Machine-learning estimates (not simulated directly).

Q: What does ML-r2SCAN+rVV10 give for CeGeAsN (R-3m, rhombohedral)?
A: The average electron effective mass is 9.3 m₀.

Task: estimate the ML-r2SCAN+U result for Rb2AlO3 (C2/c, monoclinic).
Answer: average electron effective mass 3.4 m₀

Task: estimate the ML-r2SCAN+rVV10 result for CsBaPS4 (Pnma).
Answer: average electron effective mass 0.77 m₀

Q: What does ML-r²SCAN give for Ba2InAlO5 (P21, monoclinic)?
A: The average electron effective mass is 0.44 m₀.

Task: estimate the ML-r2SCAN+rVV10 result for Rb3UTc2H6Br24 (P-1, triclinic).
Answer: average electron effective mass 14.3 m₀

Q: What does ML-r2SCAN+rVV10 give for Rb2SrNpS4 (P2/m)?
A: The average electron effective mass is 6.9 m₀.

Task: estimate the ML-r2SCAN+rVV10 result for K3BS3 (P21/c, monoclinic).
Answer: average electron effective mass 3.5 m₀

Task: estimate the ML-r²SCAN result for Li4Al3Si3Ag2Te12 (P-1, triclinic).
Answer: average electron effective mass 1.08 m₀

Q: What does ML-r2SCAN+rVV10 give for C10H6N4O4Se2 (P21/c, monoclinic)?
A: The average electron effective mass is 4.0 m₀.

Q: What does ML-r2SCAN+rVV10 give for K2Ce2HfS6 (C2/m, monoclinic)?
A: The average electron effective mass is 1.21 m₀.

Q: What does ML-r2SCAN+rVV10 give for K4Ge3Bi12S23 (P-3m1, trigonal)?
A: The average electron effective mass is 0.34 m₀.

Task: estimate the ML-r2SCAN+rVV10 result for AcBrCl2 (P21/m, monoclinic).
Answer: average electron effective mass 1.34 m₀

Q: What does ML-r2SCAN+U+rVV10 give for CrF3·6H2O (C2/c, monoclinic)?
A: The average electron effective mass is 16.3 m₀.

Task: estimate the ML-r2SCAN+rVV10 result for Y2InBr6F3 (I4/m, tetragonal).
Answer: average electron effective mass 0.75 m₀

Q: What does ML-r²SCAN give for Li5AlH8 (Cmmm)?
A: The average electron effective mass is 0.57 m₀.

Q: What does ML-r²SCAN give for TlHgRhF6 (P312, trigonal)?
A: The average electron effective mass is 1.38 m₀.

Q: What does ML-r2SCAN+U give for Sn17O24Nb6 (C2, monoclinic)?
A: The average electron effective mass is 1.05 m₀.

Q: What does ML-r²SCAN give for FeCr2N3 (C2/m, monoclinic)?
A: The average electron effective mass is 2.36 m₀.

Task: estimate the ML-r2SCAN+rVV10 result for C4H10N8S6 (P-1, triclinic).
Answer: average electron effective mass 3.7 m₀

Q: What does ML-r²SCAN give for LiTaSe2 (P63/mmc, hexagonal)?
A: The average electron effective mass is 0.52 m₀.

Task: estimate the ML-r²SCAN result for ScSb3O6(PO4)2 (R-3m, rhombohedral).
Answer: average electron effective mass 0.52 m₀

Q: What does ML-r2SCAN+rVV10 give for Cs2MoOSeS (C2/m, monoclinic)?
A: The average electron effective mass is 4.9 m₀.

Task: estimate the ML-r²SCAN result for Fr7K7Sr2AuN43 (I422, tetragonal).
Answer: average electron effective mass 3.1 m₀

Task: estimate the ML-r²SCAN result for Ra2Sc3CdF15 (Pnma, orthorhombic).
Answer: average electron effective mass 2.68 m₀